Estimates for ideal, clean interfaces

We ran ML-r²SCAN+rVV10 on tetragonal Mo5Ge3(100) on rhombohedral Al2O3(01-12) (remark: this method failed a lab check: work of separation) and found that its separation work is 1.45 J/m².
When I4/mmm In(110) on Pm-3m BaZrO3(110) is calculated with ML-r²SCAN+rVV10 (remark: this method failed a lab check: work of separation), the separation work is 0.75 J/m².
When B2 PrHg(111) on rhombohedral MgB9N(0001) is calculated with ML-r²SCAN+rVV10 (remark: this method failed a lab check: work of separation), the separation work is 2.6 J/m².
We ran ML-r²SCAN+rVV10 on Imma BaAg2(112) on P-3m1 CaMg2N2(0001) (remark: this method failed a lab check: work of separation) and found that its separation work is 0.94 J/m².
When hexagonal HfB2(10-11) on cubic TiRu(110) is calculated with ML-r²SCAN+rVV10, the separation work is 5 J/m².
We ran ML-r²SCAN+rVV10 on cubic SrHg(111) on tetragonal SnO2(101) (remark: this method failed a lab check: work of separation) and found that its separation work is 2.01 J/m².
We ran ML-r²SCAN+rVV10 on the Pb(001)/YSi(010) interface (remark: this method has passed no lab check, and failed one on pairs that react) and found that its ideal work of separation (W_sep) is 1.3 J/m².
We ran ML-r²SCAN+rVV10 on face-centered cubic Pt(100) on trigonal Ni2In3(01-11) and found that its separation work is 3.37 J/m².
We ran ML-r²SCAN+rVV10 on Fm-3m Li2O(111) on C2/c Ba2ZnO3(010) and found that its separation work is 0.53 J/m².
When Pm-3n Mo3Ga(110) on Fd-3m Bi2Ir2O7(110) is calculated with ML-r²SCAN+rVV10, the separation work is 4.09 J/m².
When P4/mmm FePd(001) on I-4 ZnAl2Te4(100) is calculated with ML-r²SCAN+rVV10 (remark: this method failed a lab check: work of separation), the separation work is 1.61 J/m².
When C2/m TaSb2(20-1) on R-3m Sr3V2O8(01-12) is calculated with ML-r²SCAN+rVV10 (remark: this method failed a lab check: work of separation), the separation work is 0.59 J/m².
We ran ML-r²SCAN+rVV10 on cubic TiRu(110) on orthorhombic SrH2(011) (remark: this method failed a lab check: work of separation) and found that its separation work is 1.91 J/m².
We ran ML-r²SCAN+rVV10 on Fd-3m SrPd2(100) on P-4m2 Si3Ge(110) [diamond structure (100)] (remark: this method failed a lab check: work of separation) and found that its separation work is 3.24 J/m².
When cubic TbHg(100) on monoclinic NbAs2(001) is calculated with ML-r²SCAN+rVV10, the separation work is 3.47 J/m².
We ran ML-r²SCAN+rVV10 on face-centered cubic Rh(100) on orthorhombic RuB2(001) and found that its separation work is 4.36 J/m².
We ran ML-r²SCAN+rVV10 on orthorhombic FeP2(010) on cubic Cu3TaS4(110) and found that its separation work is 0.86 J/m².
We ran ML-r²SCAN+rVV10 on cubic Ca(100) on trigonal Co2AlSi2(11-20) and found that its separation work is 2.16 J/m².
When Im-3m Mo(110) on P63/mmc Ru(10-11) is calculated with ML-r²SCAN+rVV10, the separation work is 6.07 J/m².
We ran ML-r²SCAN+rVV10 on Pbcn FeAl3Si2(001) on I41/amd WB(001) and found that its separation work is 3.2 J/m².
We ran ML-r²SCAN+rVV10 on cubic PtAl(100) on cubic Laves phase YNi2(100) and found that its separation work is 3.62 J/m².
We ran ML-r²SCAN+rVV10 on cubic Sc2O3(100) on K2NiF4-type Ba2ZrS4(001) and found that its separation work is 0.92 J/m².
We ran ML-r²SCAN+rVV10 on the K(110)/Ni2Si(101) interface (remark: this method has passed no lab check, and failed one on pairs that react) and found that its ideal work of separation (W_sep) is 1.27 J/m².
When tetragonal Ti4O5(101) on chalcopyrite CuBS2(101) is calculated with ML-r²SCAN+rVV10 (remark: this method failed a lab check: work of separation), the separation work is 2.4 J/m².